Surrogate-model predictions

Within ML-estimated r2SCAN, interstitial Ag diffusion in HfZrO4 (space group Pc) (ordered ferroelectric, charge 0) is found to have a migration barrier of 1.18 eV.

C atom at an interstitial site, q = +2 in litharge-type SnO was studied in surrogate r2SCAN, where its activation energy for migration equals 1.09 eV.

Within surrogate r2SCAN, Cr migration by the interstitial mechanism in Si (space group Fd-3m) (diamond-cubic, charge +1) is found to have a kinetic barrier to long-range diffusion of 0.76 eV.

Within surrogate r2SCAN, N(i) carrying total charge +3 in 3C-SiC is found to have a migration barrier of 2.82 eV.

Within ML-estimated r2SCAN, Mn in interstitial configuration in charge state +1 in wurtzite GaN is found to have a migration barrier of 1.58 eV.

Co hopping via vacancies in NiSi (space group Pnma) (orthorhombic, on Si's site, paired with a vacancy of Si) was studied in ML-estimated r2SCAN, where its migration enthalpy equals 1.64 eV.

Within ML-r2SCAN, interstitially diffusing As with charge +3 in polar orthorhombic HfO2 is found to have an activation energy for migration of 2.13 eV.

Within ML-predicted r2SCAN, Br_i, q = -1 in WSe2 (bulk 2H) is found to have a migration barrier of 1.23 eV.

Interstitial F diffusion in ZnS (space group F-43m) (zinc-blende, charge -1) was studied in surrogate r2SCAN, where its activation energy for migration equals 1.24 eV.

Sr migration by the interstitial mechanism in Al2O3 (space group R-3c) (corundum, charge +2) was studied in ML-estimated r2SCAN, where its diffusion barrier equals 3.11 eV.

Within ML-estimated r2SCAN, the +2 state of Se(N) diffusing via V(N) in Si2N2O (space group Cmc21) (orthorhombic) is found to have an energy barrier for diffusion (excluding formation) of 4.45 eV.

Within surrogate HSE06, P on the O site paired with a O vacancy, q = -1 in Ga2O3 (β-phase) is found to have a long-range migration barrier of 3.87 eV.

Within estimated r2SCAN, the +2 state of interstitially diffusing Pt in Sc2O3 (space group Ia-3) (bixbyite) is found to have a diffusion barrier of 1.77 eV.

Cr on interstitial sites [+1] in C (space group Fd-3m) (diamond-cubic) was studied in estimated HSE06, where its migration barrier equals 2.05 eV.

Y on Ti moving with a neighbouring V_Ti, q = -5 in TiO2 (space group I41/amd) (anatase) was studied in ML-estimated HSE06, where its diffusion barrier equals 2.33 eV.

B on the Co site paired with a Co vacancy in Co (hcp) was studied in ML-estimated r2SCAN, where its long-range migration barrier equals 0.72 eV.

As migration by the vacancy mechanism in La2O3 (space group P-3m1) (hexagonal, on O's site, paired with a vacancy of O, charge -1) was studied in ML-r2SCAN, where its migration barrier equals 2.92 eV.

Re interstitial [-1] in BAs (space group F-43m) (zinc-blende) was studied in ML-r2SCAN, where its migration barrier equals 2.13 eV.

Within ML-estimated r2SCAN, Co on interstitial sites [+2] in Ge (diamond-cubic) is found to have a migration barrier of 0.39 eV.

Mobile interstitial Ga in charge state +3 in fluorite CaF2 was studied in surrogate HSE06, where its activation energy for migration equals 1.81 eV.

Within ML-predicted HSE06, vacancy-assisted Se on O sites (with V_O) carrying total charge +2 in Y2O3 (bixbyite) is found to have a diffusion barrier of 2.09 eV.

Within estimated r2SCAN meta-GGA, vanadium migration by the interstitial mechanism in WS2 (space group P63/mmc) (bulk 2H, charge +2) is found to have a migration barrier of 1.41 eV.

Within ML-predicted r2SCAN, Zn(N) diffusing via V(N) in WC-type TaN is found to have a migration barrier of 4.91 eV.

B migration by the interstitial mechanism in GeO2 (space group P3121) (α-quartz, charge -1) was studied in surrogate r2SCAN, where its migration barrier equals 2.04 eV.

Within ML-estimated r2SCAN, interstitially diffusing Ni [+3] in tetragonal SrTiO3 is found to have a long-range migration barrier of 2.15 eV.

Within estimated r2SCAN, Cr atom at an interstitial site with charge 0 in zinc-blende ZnTe is found to have a long-range migration barrier of 0.64 eV.

Within ML-estimated r2SCAN, Mo_i in the 0 charge state in ZnSe (space group F-43m) (zinc-blende) is found to have a migration barrier of 0.88 eV.